Surrogate-model predictions (not first-principles results)

According to ML-DFT-r2SCAN, amorphous boron germanium titanium oxide (B0.63Ge0.22Ti0.15O1.685) (remark: a learned potential made the glass) has an εs of 5.32.
According to ML-DFT-r2SCAN, amorphous yttrium silicon boron tantalum oxide (Y0.54Si0.21B0.18Ta0.07O1.675) (remark: a learned potential made the glass) has an εs of 12.9.